# Surrogate-model predictions for possibly hypothetical materials (not simulated directly)

[ML-r2SCAN meta-GGA] Na4OCl2 (I4/mmm, no. 139): electronic permittivity = 2.47
[ML-r2SCAN+rVV10] amorphous Ti52Ge37Ta11 oxide (remark: a learned potential made the glass): formation energy = -2.67 eV/atom
[ML-DFT (PBEsol)] aluminum molybdenum nitride (AlMo4N5) (P63/mmc, no. 194): resistivity at 300 K = 43.3 μΩ cm
[ML-r2SCAN+rVV10] USe2O9 (P-1, no. 2): shear modulus = 15.8 GPa
[ML-r2SCAN+rVV10] calcium arsenide (CaAs2) (Pc, no. 7) (remark: without LO-TO splitting): top optical phonon = 261 cm⁻¹
[an ML model of a dielectric-dependent hybrid + spin-orbit coupling] β-Ga2O3/β-Al0.25Ga1.75O3 on β-AlGaO3(−201) (remark: this method failed a lab check): electron barrier from the first layer into the second = 0.19 eV
[ML-r2SCAN meta-GGA] sodium lithium selenide (NaLi2Se2) (I4/mmm, no. 139): mean electron mass = 0.45 electron masses
[ML-r2SCAN meta-GGA] NbGe2Ir5Au8 (Cmcm, no. 63): resistivity at 300 K = 33.4 μΩ cm
[an ML model of a learned potential] a-Si0.62Y0.2Al0.18O1.228N0.388: density = 3.20 g/cm³
[ML-r2SCAN with HSE06 band edges] film of FeAl on Si(111) (remark: this method failed a lab check): electron barrier = 0.40 eV
[ML-r2SCAN+rVV10 with HSE06 band edges] hafnium tin tungsten oxide (HfSnW2O8) (Pnnm, no. 58), Va_O defect (remark: further charges may be stable): transition level above valence band (0/-1) = 1.58 eV
[ML-PBEsol + spin-orbit coupling] tantalum arsenide (TaAs3) (P4/mmm, no. 123): resistivity at 300 K = 31.3 μΩ cm
[ML-r2SCAN meta-GGA] yttrium silver fluoride (YAg5F8) (I-4m2, no. 119), (112) surface: surface energy = 0.43 J/m²
[ML-r2SCAN meta-GGA] vanadium gold nitride (V2Au3N) (P-3m1, no. 164) (remark: without LO-TO splitting): top optical phonon = 564 cm⁻¹
[ML-r2SCAN+rVV10] C12H10CdF2N6S2 (P2/c, no. 13): mean electron mass = 5.2 electron masses
[ML-r2SCAN+rVV10] strontium cerium thorium phosphide (Sr4CeTh3P8) (R-3m, no. 166), at T = 300 K: isotopically pure lattice thermal conductivity = 8.3 W/(m K)
[ML-r2SCAN+rVV10 with HSE06 band edges] CuPd(110)/TiO2-terminated BaTiO3(001) interface: electron barrier = 0.25 eV
[ML-r2SCAN on a learned potential's paths] Zr5CTe3 (C2/m, no. 12), vacancy-mediated C self-diffusion, path: the easiest: migration barrier = 2.67 eV
[ML-r2SCAN+rVV10] Sr3Mg2Ni4 intermetallic (C2/m, no. 12) (remark: without LO-TO splitting): top optical phonon = 283 cm⁻¹
[ML-r2SCAN meta-GGA] CeGa3Fe2Sb12Os4 (Cmm2): estimated band gap = 0.05 eV
[ML-HSE06 hybrid DFT] Cs2AgAuCl12 (R-3m): estimated band gap = 1.72 eV
[ML-HSE06 hybrid DFT] MgSnSiO4 (P42/nmc): electronic permittivity = 3.83
[ML-r2SCAN with hybrid band edges] amorphous Si0.6Er0.4O0.72N0.72 on top of GaN (remark: a learned potential made the glass; this method failed a lab check; 4f levels left out): electron barrier = 2.06 eV
[ML-HSE06 on a learned potential's paths] Y3AgGeS7 (P63), Ag migration by the interstitial mechanism, charge: 1, path: the easiest: migration barrier = 0.24 eV
[ML-r2SCAN meta-GGA] Ga3FeTe3Se (P21), at 300 K: isotopically pure lattice thermal conductivity = 5.1 W/(m K)
[ML-r2SCAN+rVV10] rubidium aluminum mercury selenide (Rb6Al8Hg9Se18) (P-4m2, no. 115): mean electron mass = 0.35 electron masses
[ML-r2SCAN+rVV10 with HSE06 band edges] Tl(0001) on KCl(110) (rock salt structure): electron barrier = 2.48 eV
[ML-r2SCAN meta-GGA] La3SiSn2 (Pnma), neutral Si vacancy, Si-rich: defect formation energy = 1.36 eV
[ML-r2SCAN meta-GGA] sodium strontium indium fluoride (NaSrInF6) (P-31c, no. 163): mean electron mass = 0.65 electron masses
[ML-HSE06 on a learned potential's paths] ThZr3O8 (P-42m), Th migration by the vacancy mechanism, charge: 2, path: the easiest: migration barrier = 2.78 eV
[ML-r2SCAN meta-GGA] amorphous 28.2Al₂O₃–35.9SiO₂–35.9TiO₂ (mol%) (remark: a learned potential made the glass): static dielectric constant = 9.4
[ML-r2SCAN meta-GGA] amorphous Fe70Ba30 oxide (remark: a learned potential made the glass): static dielectric constant = 13.3